Estimates from a network trained on simulations for possibly hypothetical materials.

formula & theory & remark & result \\
\hline
PbZrxTi1−xO3 (x = 0.25)/SrSnxTi1−xO3 (x = 0.75) heterojunction, coherently strained to (001)-oriented KTaO3 & an ML model of a dielectric-dependent hybrid + SOC & this method failed a lab check & valence-band offset (PbZr0.25Ti0.75O3 minus SrSn0.75Ti0.25O3) 1.43 eV \\
LaxY1−xLuO3 (x = 0.5)/SrSnO3 heterojunction, coherently strained to (001)-oriented BaTiO3 & an ML model of a dielectric-dependent hybrid + SOC & this method failed a lab check & valence-band offset (La0.5Y0.5LuO3 minus SrSnO3) 1.25 eV \\
AgNbO3/BaZrO3 heterojunction, coherently strained to (001)-oriented SrZr0.25Hf0.75O3 & an ML model of a dielectric-dependent hybrid + SOC & this method failed a lab check & valence-band offset (AgNbO3 minus BaZrO3) 1.05 eV \\
BiAlxSc1−xO3 (x = 0.5)/BaTiO3 heterojunction, coherently strained to (001)-oriented PbSnO3 & an ML model of a dielectric-dependent hybrid + SOC & this method failed a lab check & valence-band offset (BiAl0.5Sc0.5O3 minus BaTiO3) 0.36 eV \\